Calculated results with some random noise added

HfZrO4 (Pc), Y_Hf-Y_Zr pair, an ordered alloy
functional: approximate HSE06
E(0/-2) − E_VBM: 0.68 eV